Machine-learning estimates, not calculations

formula & method & remark & ideal work of separation [J/m²] \\
\hline
P6/mmm YCu5(0001) on I4/mmm VNi3(112) & ML-predicted r2SCAN+rVV10 & - & 4.17 \\
cubic LaAlO₃ (110)/NdRhO₃ (100) stack & ML-predicted r2SCAN+rVV10 & - & 3.24 \\
Pd₃S (111)/AgInO₂ (112̄0) stack & ML-predicted r2SCAN+rVV10 & this method failed a lab check: work of separation & 1.59 \\
TbHg (111)/GeSe (100) stack & ML-predicted r2SCAN+rVV10 & this method failed a lab check: work of separation & 2.02 \\
ScB₂ (101̄1)/AlSb (111)A stack & ML-predicted r2SCAN+rVV10 & this method failed a lab check: work of separation & 1.7 \\
Ag (111)/NiSi₂ (110) stack & ML-predicted r2SCAN+rVV10 & - & 1.97 \\
YPt₃ (110)/MoSe₂ (0001) stack & ML-predicted r2SCAN+rVV10 & this method failed a lab check: work of separation & 1.58 \\
CuAu (110)/YbSi₂ (101̄1) stack & ML-predicted r2SCAN+rVV10 & - & 2.44 \\
La₂BiO₂ (101)/CoGe (110) stack & ML-predicted r2SCAN+rVV10 & - & 1.67 \\
ThSe (100)/AlO₂H (100) stack & ML-predicted r2SCAN+rVV10 & this method failed a lab check: work of separation & 0.83 \\
Fd-3m YRh2(100) on P-6m2 MoC(10-11) & ML-predicted r2SCAN+rVV10 & - & 3.58 \\
Li₂Se (110)/RuSb₂ (010) stack & ML-predicted r2SCAN+rVV10 & - & 0.68 \\
I4/mmm TiAl3(001) on R3m NiS(11-20) & ML-predicted r2SCAN+rVV10 & - & 2.84 \\
P63/mmc NiSb(10-10) on I4/mmm In(101) & ML-predicted r2SCAN+rVV10 & - & 1.3 \\
MgI₂ (011̄1)/SrP (101̄0) stack & ML-predicted r2SCAN+rVV10 & - & 1.03 \\
DyH₂ (110)/fcc Co (100) stack & ML-predicted r2SCAN+rVV10 & - & 2.32 \\